Approximate values: calculated results with some random noise added.

With approximate PBE0, the (+/2+) double donor level below the conduction band for the v_N-Mg_B associate in hexagonal BN (remark: at or just beyond a band edge in HSE06) is 5.7 eV.
With approximate HSE06 hybrid DFT, the (0/+) donor level below the conduction band for the W_Hf-Ba_Hf associate in monoclinic HfO2 is about 4.56 eV.
When the N_O-B_Si associate in zircon-type HfSiO4 (remark: B_Si–N_O(+4) has rearranged away from the named sites) is treated with approximate HSE06 hybrid DFT, the (3+/4+) transition level below the conduction band is about 5.85 eV.
Approximate HSE06 hybrid DFT predicts the (0/2+) transition level below the conduction band for S on P's site next to a vacancy of P in zinc-blende GaP (F-43m) (remark: the host may rearrange around S_P–v_P(0); S_P–v_P can rearrange into a lower defect) to be 1.69 eV.
Estimated (5+/6+) transition level below the conduction band for the F_O-C_O associate in monoclinic Ga2O3 (remark: C_O–F_O(+6) may not be converged; C_O–F_O(+5) may not be converged) (approximate HSE06 hybrid DFT): about 3.88 eV.
The (0/2+) transition level below the conduction band that approximate HSE06 hybrid DFT assigns to the H_i-Cl_S associate in zinc-blende ZnS (F-43m) (remark: Cl_S–H_i(+2) is lower with its parts further apart) is about 1.32 eV.
The approximate HSE06 hybrid DFT prediction for the (0/+) donor level below the conduction band of Si on Ga's site next to interstitial F in InGaZnO4 (P2/m, an ordered alloy) (remark: Si_Ga–F_i(0) can rearrange into a lower defect; Si_Ga–F_i can rearrange into a lower defect) is about 2.5 eV.
Estimated (3+/5+) transition level below the conduction band for the Zn_Sn-N_O associate in cassiterite (SnO2) (remark: N_O–Zn_Sn(+5) may not be converged) (approximate HSE06 hybrid DFT): 2.65 eV.
The entry for the Ni_i-Se_Si associate in Si-I records the approximate HSE06 hybrid DFT (+/2+) double donor level below the conduction band as 0.49 eV.
Estimated (-/+) transition level below the conduction band for the La_Zr-Al_Si associate in zircon-type ZrSiO4 (remark: the host may rearrange around Al_Si–La_Zr(+1)) (approximate HSE06 hybrid DFT): 5.6 eV.
Modelling the Cl_C-C_Si associate in 4H-SiC (remark: C_Si–Cl_C(-1) can rearrange into a lower defect; C_Si–Cl_C can rearrange into a lower defect) with approximate HSE06 hybrid DFT, one finds that the (-/0) acceptor level below the conduction band is about 0.6 eV.
The (+/2+) double donor level below the conduction band that approximate HSE06 hybrid DFT assigns to the v_O-Al_La associate in hexagonal La2O3 is 1.5 eV.
When the Mg_Hf-Mg_Hf associate in monoclinic HfO2 (remark: the host may rearrange around Mg_Hf–Mg_Hf(0); the host may rearrange around Mg_Hf–Mg_Hf(-1)) is treated with approximate HSE06 hybrid DFT, the (-/0) acceptor level below the conduction band is about 4.44 eV.
